| Compound | Space group | Case | Functional | Remark | Result |
|---|---|---|---|---|---|
| KAuCl3 | P2_1/c, no. 14 | - | ML-r2SCAN+rVV10 | - | hole effective mass mp* 0.7 m_e |
| orthorhombic Sb2S3(100)/paraelectric BaAl2O4(0001) heterojunction, fit 2 | - | - | ML-r2SCAN+rVV10 with HSE06 band edges | - | valence band offset (Sb2S3 relative to BaAl2O4) 2.0 eV |
| R-3 ZnPtF6(01-12) on F-43m BAs(110) | - | - | ML-r2SCAN+rVV10 with HSE06 band edges | - | valence band offset (ZnPtF6 relative to BAs) -2.8 eV |
| amorphous Hf56Si26Ti10Zr8 oxide | - | - | ML-r2SCAN+rVV10 | a learned potential made the glass | formation energy per atom (E_form) -3.5 eV per atom |
| AlGe3N5 | C2/m, no. 12 | - | ML-HSE06 | - | predicted energy gap 2.9 eV |
| CaPdF4 | I-4m2 | Pd on Ca's site | ML-HSE06 | further charges may be stable | (0/−) defect level above the top of the valence band 2.8 eV |
| hexagonal SrPd5(10-10) grown on trigonal SrMg2N2(0001) | - | - | ML-r2SCAN+rVV10 | this method failed a lab check | W_sep 2.0 J/m² |
| AlTa2O6 | P42/mnm | O vacancy | ML-DD-RSH-CAM | further charges may be stable | (+/0) defect level above the top of the valence band 1.4 eV |